Ag3Sc2USe6 [C2/m] | ML-HSE06 | predicted band-gap energy 1.29 eV
LiBiTe [Pmn2_1] | ML-HSE06 | predicted band-gap energy 0.07 eV
FeHfTiS5 [P2_1/c] | ML-HSE06+D3 | predicted band-gap energy 1.00 eV
Ra5Sb3O [I4/mcm] | ML-HSE06 | predicted band-gap energy 0.88 eV
Pb2RhHfO6 [Pmm2] | ML-HSE06 | predicted band-gap energy 0.09 eV
C14H12CdN4O5Se2 [C2/c] | ML-HSE06 | predicted band-gap energy 3.41 eV
Rb4CoSi2Se7 [P-1] | ML-HSE06 | predicted band-gap energy 2.90 eV
NaSr5CdInO8 [Immm] | ML-HSE06 | predicted band-gap energy 3.45 eV
Cd3Te2As6 [Fdd2] | ML-HSE06 | predicted band-gap energy 0.98 eV
KRbH2PbCl2F4 [Pmn2_1] | ML-HSE06 | predicted band-gap energy 5.72 eV
Ge5Te3 [P-3m1] | ML-HSE06 | predicted band-gap energy 0.00 eV
Sc2SiS [I41/amd] | ML-HSE06 | predicted band-gap energy 0.00 eV